Learned estimates of DFT results (not simulated directly).

With ML-r2SCAN+rVV10, we obtain for ScBiSe$_3$ (P2$_1$/m) a bulk modulus under hydrostatic loading of 31 GPa.